Surrogate-model predictions

Pnma Pt2Ge3(100) on Pm-3m Ti3AlN(110) by ML-predicted r²SCAN+rVV10 → work of interfacial separation 4.63 J/m2
6H SiC(0001)B with a MgB2(0001) [P6/mmm] overlayer by ML-predicted r²SCAN+rVV10 (remark: this method failed a lab check: work of separation) → work of interfacial separation 4.19 J/m2
PtO2(010) [Pnnm] with a Pd2B(010) [Pnnm] overlayer by ML-predicted r²SCAN+rVV10 (remark: this method failed a lab check: work of separation) → work of interfacial separation 4.39 J/m2
IrGe(001) [Pnma] with a MnPd(110) [P4/mmm] overlayer by ML-predicted r²SCAN+rVV10 → work of interfacial separation 2.86 J/m2